However they are worded, all statements below give machine-learned estimates of the named method's results, not calculations or measurements. Some random noise has been added.

Note on a N–Pd defect pair (N_Ge–Pd_Ge) in α-germanium: pair binding energy (neutral pair from neutral constituents, positive = bound) with ML-predicted HSE06 hybrid DFT is 2.09 eV.
The ML-predicted HSE06 hybrid DFT result for the E_b (positive if bound) for neutral defects of Mn on Si's site next to Sn on Si's site in diamond cubic Si (Fd-3m) is about 0.3 eV.
[ML-predicted HSE06 hybrid DFT] The pair binding energy (positive means attraction) for neutral defects for the Cd_Ge-S_i complex in Ge is 0.8 eV.
ML-predicted HSE06 hybrid DFT | a vacancy of Be next to In on Be's site in wurtzite BeO (P63mc) | association energy (neutral defects, energy released on pairing) | 7.0 eV
Method: ML-predicted r2SCAN meta-GGA; property: relaxed separation work; structure: Sb(0001) in contact with AlN(112̄0) across an interface containing magnesium at an areal density of 5.6 nm^-2 (remark: not checked against measurements); value: about 1.00 J m⁻².
For the segregation energy (energy change on moving the dopant from inside the semiconductor to its most stable interface site) of substitutional zinc on the Si site at the interface between Sc₂Pt (relaxed from COD 2106085) and Si(111) (remark: an idealized interface), ML-predicted r2SCAN meta-GGA yields about -0.79 eV.
Method: ML-predicted r2SCAN meta-GGA; property: energy of segregation (dopant at the optimal interface site minus dopant in the semiconductor); structure: nitrogen on the Si sublattice located at the Si(110)/MoN boundary (remark: an idealized interface); value: -1.91 eV.
For the relaxed work of adhesion for a film of Mg(0001) on B-terminated MgB₂(0001) with carbon at an areal density of 10.5 nm^-2 at the interface (remark: this method has passed no lab check, and failed one on pairs that react), the ML-predicted r2SCAN+rVV10 value is 2.1 J m⁻².
The ML-predicted r2SCAN meta-GGA data give the bulk-to-interface transfer energy (dopant energy at the best interface site minus that in the semiconductor) for a single aluminum interstitial at the Si(110) face beneath a layer of TiAl₂ (remark: an idealized interface) as about -2.4 eV.
ML-predicted r2SCAN meta-GGA work of separation (relaxed separated slabs minus the joined interface, per unit area, with the impurity on its preferred side) for Ir(111) in contact with LaPO₄(001) across an interface containing 12.0 atoms of hydrogen per square nanometre (remark: not checked against measurements): 0.0 J m⁻².
Our ML-predicted r2SCAN meta-GGA estimate of the film-substrate work of separation (including relaxation, with the impurity remaining on the surface where it is more stable) for the interface between Sn(100) and GaN(101̄0) containing 4.3 atoms of sulfur per square nanometre (remark: not checked against measurements) is 1.2 J m⁻².
